Calculated results with some random noise added

When migration of the Ge interstitial in ordered ferroelectric ZrHfO4 (Pc, monoclinic) (charge state +4) is calculated with approximate DFT (r2SCAN), the migration barrier along [1 0 0] is 2.25 eV. When a N-for-P substitution complexed with a Cd-for-In substitution in InP is calculated with approximate hybrid DFT (HSE06), the association energy (EF at midgap, > 0 is attractive) is 0 eV. We ran approximate hybrid DFT (HSE06) on a vacancy of O next to a vacancy of O in rhombohedral LaAlO3 (R-3c) and found that its association energy (Va_O^× + Va_O^• -> (Va_O–Va_O)^•, > 0 is attractive) is 0.26 eV. We ran approximate hybrid DFT (HSE06) on F at an interstitial site complexed with a Sr-for-Zr substitution in m-ZrO2 (remark: Sr_Zr–F_i(-1) can rearrange into a lower defect; the host may rearrange around Sr_Zr–F_i(-1); Sr_Zr–F_i can rearrange into a lower defect) and found that its E(-/3-) - E_VBM is 2.23 eV. We ran approximate hybrid DFT (HSE06) on B at a substitutional site complexed with Al at a substitutional site in Si and found that its E(-/2-) - E_VBM is 0.2 eV. When H at an interstitial site complexed with H at an interstitial site in GaN is calculated with approximate hybrid DFT (HSE06), the association energy (H_i^• + H_i^• -> (H_i–H_i)^••, > 0 is attractive) is -0.36 eV. We ran approximate hybrid DFT (HSE06) on H at an interstitial site complexed with a vacant Si site in α-quartz SiO2 (remark: v_Si–H_i(-1) may not be converged) and found that its E(-/2-) - E_VBM is 4.93 eV. When a Zr-for-Ga substitution complexed with a N-for-O substitution in β-Ga2O3 is calculated with approximate hybrid DFT (HSE06), the E(2+/+) - E_VBM is 1.7 eV. When Y on Hf's site next to a vacancy of O in HfO2 (Pca21) is calculated with approximate hybrid DFT (HSE06), the association energy (Y_Hf′ + Va_O^• -> (Y_Hf–Va_O)^×, > 0 is attractive) is 0.85 eV. When a vacant Ga site in GaP is calculated with approximate hybrid DFT (HSE06) (remark: v_Ga can rearrange into a lower defect), the E(0/-) - E_VBM is 0.75 eV. When a N-for-C substitution complexed with a N-for-C substitution in 4H-SiC (P63mc, hexagonal) is calculated with approximate hybrid DFT (HSE06), the association energy (EF at the CBM, > 0 is attractive) is 0.03 eV. We ran approximate hybrid DFT (HSE06) on a N-for-O substitution complexed with a N-for-O substitution in alpha-quartz GeO2 and found that its association energy (N_O^× + N_O^• -> (N_O–N_O)^•, > 0 is attractive) is 2.63 eV. When a vacant Al site complexed with a Be-for-Al substitution in AlN is calculated with approximate hybrid DFT (HSE06) (remark: Be_Al–v_Al can rearrange into a lower defect; v_Al can rearrange into a lower defect), the association energy (neutral pair from neutral constituents, > 0 is attractive) is 0.04 eV. We ran approximate hybrid DFT (HSE06) on H at an interstitial site complexed with a Ge-for-Si substitution in beta-Si3N4 and found that its association energy (Ge_Si^× + H_i′ -> (Ge_Si–H_i)′, > 0 is attractive) is 0.85 eV. When a vacant O site complexed with a Hf-for-In substitution in ZnGaInO4 (P2/m, monoclinic) (an ordered alloy) is calculated with approximate hybrid DFT (HSE06), the association energy (Hf_In^• + Va_O^× -> (Hf_In–Va_O)^•, > 0 is attractive) is -0.23 eV. When Si on B's site next to a vacancy of N in h-BN (P63/mmc) is calculated with approximate hybrid DFT (HSE06), the association energy (EF at the VBM, > 0 is attractive) is 0.38 eV. When F on O's site next to In on Sn's site in rutile SnO2 (P42/mnm) is calculated with approximate hybrid DFT (HSE06), the association energy (F_O^• + In_Sn^× -> (F_O–In_Sn)^•, > 0 is attractive) is 0.78 eV. When migration of the Au interstitial in rutile TiO2 (P42/mnm, tetragonal) (charge state +1) is calculated with approximate hybrid DFT (HSE06), the migration barrier along [0 0 1] is 0.82 eV. We ran approximate hybrid DFT (HSE06) on a vacant In site complexed with a Zn-for-Ga substitution in CuAu-type GaInAs2 (an ordered alloy) (remark: Zn_Ga–v_In(0) can rearrange into a lower defect; the host may rearrange around Zn_Ga–v_In(0); v_In can rearrange into a lower defect) and found that its association energy (EF at midgap, > 0 is attractive) is 0.4 eV. We ran approximate hybrid DFT (HSE06) on an O self-interstitial complexed with a Hf-for-In substitution in c-In2O3 and found that its association energy (Hf_In^• + O_i^• -> (Hf_In–O_i)^••, > 0 is attractive) is -0.53 eV. We ran approximate hybrid DFT (HSE06) on diffusion of the In_La-Va_La complex in hexagonal La2O3 (P-3m1, trigonal) (charge state -3) and found that its energy barrier for migration within the (0 0 1) plane is 1.44 eV. We ran approximate hybrid DFT (HSE06) on O at a substitutional site complexed with As at a substitutional site in C (Fd-3m, cubic) and found that its association energy (As_C^• + O_C^• -> (As_C–O_C)^••, > 0 is attractive) is -0.07 eV. When a vacancy of Mo next to a vacancy of S in 2H-MoS2 (P63/mmc) is calculated with approximate hybrid DFT (HSE06) (remark: a lower state of v_Mo–v_S(-1) may be missing), the association energy (EF at midgap, > 0 is attractive) is 2.49 eV. We ran approximate hybrid DFT (HSE06) on H at an interstitial site complexed with N on the O site in sinoite (Si2N2O) and found that its association energy (N_O^× + H_i^• -> (N_O–H_i)^•, > 0 is attractive) is 1 eV.